Values estimated by a neural network for materials that may not exist:

Crystal	Space group	Case	Method	Energy cost of swapping two nearby atoms [eV]
CsKSn2Sb2	P3m1, #156	K–Sn exchange defect, charge: 0	ML-r2SCAN	1.11
Hf2SnSb3	P-4m2	Sb and Sn on each other's sites, charge: 0	ML-r2SCAN	0.44
Tm2Au12P7	P-6, #174	Au–Tm exchange defect, charge: 0	ML-r2SCAN	1.45
K8Mg4Sn3Se2O18	R-3m, #166	Mg–K exchange defect, charge: 0	ML-r2SCAN	2.00